1. Sr2DyNbO6 (P21/c), N on O's site: ML-HSE06 (remark: further charges may be stable; 4f levels left out) transition level ε(1+/0) measured from the VBM 2.00 eV
2. ordered Cd0.5Mg0.5Te (#115), substitutional vanadium on the Mg site: ML-HSE06 (remark: further charges may be stable) transition level ε(1+/0) measured from the VBM 0.88 eV
3. AgCd2AlO4 (I-42m), Si on Al's site: ML-HSE06 (remark: further charges may be stable) transition level ε(1+/0) measured from the VBM 1.39 eV
4. Hf2N2Se (#71), Se(N): ML-r2SCAN with HSE06 band edges (remark: further charges may be stable) transition level ε(1+/0) measured from the VBM 2.49 eV
5. NaNbAlGa2AsO9 (P-1), Ga on Al's site: ML-HSE06 (remark: further charges may be stable) transition level ε(1+/0) measured from the VBM 0.68 eV
6. yttrium trifluoride (#176), Hf(Y): ML-HSE06 (remark: further charges may be stable) transition level ε(1+/0) measured from the VBM 8.37 eV
7. MgMoO4 (C2/m), In on Mg's site: ML-HSE06 (remark: further charges may be stable) transition level ε(1+/0) measured from the VBM 3.94 eV
8. K5Sc3F14 (#128), C(Sc): ML-HSE06 (remark: further charges may be stable) transition level ε(1+/0) measured from the VBM 5.16 eV
9. Ca3SiO (#74), F(O): ML-r2SCAN with HSE06 band edges (remark: further charges may be stable) transition level ε(1+/0) measured from the VBM 0.55 eV
10. Mg2SbN3 (#36), Te(Sb): ML-HSE06 (remark: further charges may be stable) transition level ε(1+/0) measured from the VBM 2.55 eV
11. Ca2SrGa2P4 (#12), Ga(Sr): ML-r2SCAN with HSE06 band edges (remark: further charges may be stable) transition level ε(1+/0) measured from the VBM 0.62 eV
12. CdGa24PbAs26 (#146), V(Cd): ML-r2SCAN with HSE06 band edges (remark: further charges may be stable) transition level ε(1+/0) measured from the VBM 0.08 eV
13. ordered Mg0.2Cd0.8S (#82), Sc(Mg): ML-r2SCAN+rVV10 with HSE06 band edges (remark: further charges may be stable) transition level ε(1+/0) measured from the VBM 2.54 eV
14. trisodium borate (#14), B(i): ML-HSE06 (remark: further charges may be stable) transition level ε(1+/0) measured from the VBM 3.28 eV
15. SrMg3ZrN4 (#88), Co(Mg): ML-HSE06 (remark: further charges may be stable) transition level ε(1+/0) measured from the VBM 1.03 eV
16. barium orthogermanate (#14), Y(Ba): ML-DD-RSH-CAM (remark: further charges may be stable) transition level ε(1+/0) measured from the VBM 6.24 eV